orthorhombic Ag1 F1 O2 (C2221), temperature: 300 K by ML-r2SCAN+U → tunnelling percent of conductivity 22.0
orthorhombic In4 Mn1 Se4 Te4 Zn1 (Pnma), temperature: 300 K by ML-r2SCAN+rVV10 → tunnelling percent of conductivity 4.9
double perovskite Sr2MgWO6 (I4/m), temperature: 300 K by ML-r²SCAN → tunnelling percent of conductivity 16.9
rhombohedral Mg1 O6 Pt1 Ra3 (R-3c), temperature: 300 K by ML-r²SCAN → tunnelling percent of conductivity 6.6
tetragonal Ag2 Ca1 S2 (I41/amd), temperature: 300 K by ML-r²SCAN → tunnelling percent of conductivity 18.8
tetragonal Ba2 Br1 In1 O3 (P4/nmm), temperature: 300 K by ML-r²SCAN → tunnelling percent of conductivity 14.6
orthorhombic Cd1 Se2 Zn1 (Pmc21), temperature: 300 K by ML-r²SCAN → tunnelling percent of conductivity 2.0
monoclinic Pd1 S1 Se1 (C2/m), temperature: 300 K by ML-r2SCAN+rVV10 → tunnelling percent of conductivity 0.2
rhombohedral Cl2 Ge1 Lu2 (R-3m), temperature: 300 K by ML-r2SCAN+rVV10 → tunnelling percent of conductivity 1.1
Sr3AlP3 (P4/mmm), at 300 K by ML-r²SCAN → tunnelling percent of conductivity 6.1
trigonal Ge1 In1 Se3 (P-31m), temperature: 300 K by ML-r2SCAN+rVV10 → tunnelling percent of conductivity 3.9
monoclinic F6 Pt1 Zn1 (C2/m), temperature: 300 K by ML-r2SCAN+rVV10 → tunnelling percent of conductivity 6.7
triclinic Ba2 Na2 O2 S4 U1 (P-1), temperature: 300 K by ML-r²SCAN → tunnelling percent of conductivity 22.3
rhombohedral Fe1 In1 O6 Zn3 (R3m), temperature: 300 K by ML-r2SCAN+U+rVV10 → tunnelling percent of conductivity 1.4
tetragonal O32 Pb1 Ti15 (P-4m2), temperature: 300 K by ML-r²SCAN → tunnelling percent of conductivity 28.1
tetragonal Ba3 Ca1 F8 (I4/mmm), temperature: 300 K by ML-r²SCAN → tunnelling percent of conductivity 12.3
orthorhombic Al3 As4 Tl1 (Pmn21), temperature: 300 K by ML-r²SCAN → tunnelling percent of conductivity 0.6
orthorhombic Am2 F20 Pb2 Ra2 Sr1 (Immm), temperature: 300 K by ML-r²SCAN → tunnelling percent of conductivity 41.3
monoclinic Ac1 Dy1 La1 O6 Sc1 (P21/c), temperature: 300 K by ML-r²SCAN → tunnelling percent of conductivity 20.7
orthorhombic Ag2 Bi1 In1 O4 (Pmn21), temperature: 300 K by ML-r2SCAN+rVV10 → tunnelling percent of conductivity 22.2
orthorhombic Ba1 H2 (Imm2), temperature: 300 K by ML-r²SCAN → tunnelling percent of conductivity 1.7
orthorhombic Cu1 Fe3 Ge2 O4 Se2 (Pca21), temperature: 300 K by ML-r²SCAN → tunnelling percent of conductivity 17.1
trigonal Cd1 Se5 Zn4 (P3m1), temperature: 300 K by ML-r2SCAN+rVV10 → tunnelling percent of conductivity 2.1
tetragonal Ca1 Nb1 O12 Rb2 V3 (P4/nbm), temperature: 300 K by ML-r²SCAN → tunnelling percent of conductivity 47.0
monoclinic Al1 La2 N3 (C2/c), temperature: 300 K by ML-r²SCAN → tunnelling percent of conductivity 13.8
CrOBr (Amm2), at 300 K by ML-r2SCAN+rVV10 → tunnelling percent of conductivity 0.0
rhombohedral Ca1 Co1 Ge2 O6 (R-3), temperature: 300 K by ML-r2SCAN+U → tunnelling percent of conductivity 4.7
MnSc2SnO6 (P1), at 300 K by ML-r2SCAN+U → tunnelling percent of conductivity 4.2
orthorhombic As1 K5 Pt2 Ti3 (C222), temperature: 300 K by ML-r2SCAN+rVV10 → tunnelling percent of conductivity 10.3
monoclinic B2 S2 Te1 (Cc), temperature: 300 K by ML-r2SCAN+rVV10 → tunnelling percent of conductivity 0.5
orthorhombic C1 Hf1 K2 N4 Rb2 (Pmmn), temperature: 300 K by ML-r²SCAN → tunnelling percent of conductivity 30.4
Mg3GdInS6 (R-3c), at 300 K by ML-r2SCAN+rVV10 → tunnelling percent of conductivity 18.9